Estimated by a model fitted to DFT

Calculations on α-W(100) on a Ti3B4(001) substrate with ML-estimated r²SCAN+rVV10 yield a work of interfacial separation of 7.19 J/m².